Estimated by a model fitted to DFT

SnO [P4/nmm], Sb_i in charge state -1, tetragonal / estimated r2SCAN / activation energy for migration 0.81 eV
zinc-blende GaAs, Cl in place of one As atom paired with an As interstitial / estimated HSE06 / neutral complex dissociation energy 1.69 eV
C-type scandia, Si-on-Sc substitution paired with a vanadium interstitial defect / ML-predicted hybrid DFT (HSE06) / Eb (positive means attraction) for (Si_Sc–vanadium_i)^{+3} from Si_Sc^{+1} + vanadium_i^{+2} 0.24 eV
sinoite (Si2N2O), complex of Se at a site normally held by N and Mn substituting for Si at nearest-neighbour separation / ML-estimated HSE06 (remark: shallow levels aren't counted) / position of the +1/0 level above the VBM 1.59 eV